A machine-learned model estimated all of the following values to approximate the stated functional; they are not calculations or measurements. Some random noise has been added.

Using ML-estimated HSE06, we find that the interstitial detachment energy (cost of moving the added interstitial far from the cluster, all species neutral) for the defect in diamond cubic Si (Fd3̄m, no. 227) made by adding a single C interstitial to the dopant-decorated vacancy C4V is 2.7 eV.
For the complex formed by Be on a lattice site and B at an interstitial site (Be$_{\mathrm{Ge}}$–B$_{\mathrm{i}}$) in diamond-cubic Ge (#227), ML-estimated HSE06 gives the binding energy (positive if they attract) (between neutral defects) as about 1.8 eV.
The pair binding energy (positive means attraction) for neutral pair from neutral constituents obtained with ML-estimated HSE06 for a defect pair of a barium-for-germanium substitution and sodium at an interstitial site in zinc blende Si₀.₅Ge₀.₅ (#216, an ordered alloy) is 2.0 eV.
The value we adopt for the ML-estimated HSE06 association energy (energy released on pairing) for neutral pair from neutral constituents of the Au–Pt complex (Au_i–Pt_i) in diamond cubic Si (No. 227) is about 1.3 eV.
ML-estimated HSE06 | ruthenium at the germanium position next to manganese in an interstitial position in zinc-blende Si₀.₅Ge₀.₅ (ordered arrangement of the alloy atoms) | Eb for neutral pair from neutral constituents (energy released on pairing) | about 1.71 eV
For a system consisting of a N–Mg defect pair (N_{i}–Mg_{Si}) in zinc-blende SiGe (F-43m, modeled as an ordered alloy), the ML-estimated HSE06 binding energy (positive if they attract) (between neutral defects) is about 1.35 eV.
Our ML-estimated HSE06 estimate of the binding energy (energy cost of separating the pair) for neutral pair from neutral constituents for the P$_\text{Ge}$–Au$_\text{i}$ complex in α-Ge is about 0.55 eV.
